A fitted model's guesses (not simulated directly)

PdIrInSn [F-43m, cubic]
functional: ML-r2SCAN
reflectance at 650 nm: 45.6 %

La4Sm2GaHg6Rh3 [R-3m, rhombohedral]
functional: ML-r2SCAN
−ε1/ε2 at 633 nm: 0.12